Please note that all values here are machine-learned estimates of the indicated method's results, not actual calculations or measurements. Some random noise has been added.

In the estimated HSE06 hybrid DFT description of the cobalt–titanium complex ($\mathrm{Co_{Ti}}$–$\mathrm{Ti_{i}}$) in rutile TiO$_{2}$, the complex binding energy (neutral defects, energy released on pairing) is about 3.3 eV.
Next is the (Te_{O}–W_{Si}) defect complex in Si2N2O (#36), where estimated HSE06 hybrid DFT puts the E_bind (neutral defects, positive = bound) at 0.7 eV.
The estimated HSE06 hybrid DFT result for the binding energy Eb for neutral pair from neutral constituents (positive means attraction) of the B_In-Se_O complex in bixbyite indium(III) oxide is 0.9 eV.
For reference, the estimated HSE06 hybrid DFT binding energy for neutral pair from neutral constituents (energy cost of separating the pair) for a vacancy of C next to Mo on C's site in C (Fd-3m) is 8.2 eV.
For a complex of substitutional hydrogen on the oxygen site and substitutional tellurium on the oxygen site (HO–TeO) in zircon (ZrSiO4), the pairing energy (neutral defects, > 0 is attractive) at the estimated HSE06 hybrid DFT level of theory is about 0.4 eV.
Estimated HSE06 hybrid DFT puts the association energy (neutral defects, positive if bound) for the Li_i–Ni_i complex in wurtzite GaN at about 1.4 eV.
If you need the binding energy of the complex (positive = bound) for neutral defects for a vacancy of S next to As on S's site in 2H-MoS2 (P63/mmc), estimated HSE06 hybrid DFT gives 1.2 eV.
Q: What is the estimated HSE06 hybrid DFT binding energy (positive if they attract) (between neutral defects) for the Va_S–F_i complex in tungstenite (tungsten disulfide) (P63/mmc, no. 194)? A: about 4.1 eV.
Within the estimated HSE06 hybrid DFT approximation, the binding energy (positive if they attract) (between neutral defects) for a Fe interstitial defect next to a Se-for-S substitution (Fe$_{i}$–Se$_{S}$) in 2H-MoS$_{2}$ (P6$_{3}$/mmc) takes the value 0.3 eV.
The estimated HSE06 hybrid DFT prediction for the binding energy (positive if they attract) (between neutral defects) of the Nb-Cr pair (Nb$_\text{Mg}$–Cr$_\text{i}$) in magnesium oxide (MgO) (Fm$\bar{3}$m) is 3.8 eV.
The estimated HSE06 hybrid DFT prediction for the binding energy (isolated defects minus complex) for neutral defects of the complex formed by antimony replacing sulfur and an iron interstitial in 2H-molybdenum disulphide (No. 194) is 0.63 eV.
[estimated HSE06 hybrid DFT] The association energy (neutral pair from neutral constituents, positive if bound) for the Sr–Ag complex (Sr_Ga–Ag_Ga) in IGZO (P2/m, no. 10, ordered alloy) is 0.6 eV.
We report the estimated HSE06 hybrid DFT E_bind (neutral pair from neutral constituents, positive = bound) for the Fe_Hf-Oᵢ complex in monoclinic hafnium oxide as about 1.4 eV.
